Values estimated by a neural network for known or invented materials (not first-principles results).

Within ML-DFT (r2SCAN), Ca2AlCrO5 (space group Ima2) is found to have a vibrational free energy (1000 K) of -188 meV/atom.

Ba3Ra2Lu4Se8O9 (space group P-421m) was studied in ML-r2SCAN+rVV10, where its vibrational free energy (1000 K) equals -380 meV/atom.